KNbO3/Ba0.5Pb0.5Hf0.5Ti0.5O3 on LaScO3(001) by an ML model of a dielectric-dependent hybrid with spin–orbit coupling (remark: this method failed a lab check) -> hole barrier from the first layer into the second -0.38 eV
HfY3Li3S8 in R-3m by ML-r2SCAN, quasi-harmonic to first order -> mean linear thermal expansion at 300 K by r2SCAN 20.3 10⁻⁶/K